# Machine-learning estimates for possibly hypothetical materials (not calculations)

Nd2W3O12 (Pbcn) | ML-DFT-r2SCAN | electron effective mass m* 1.88 mₑ
AgSbSe3 (P2_12_12_1) | ML-r2SCAN+rVV10 | ΔEf -0.14 eV atom⁻¹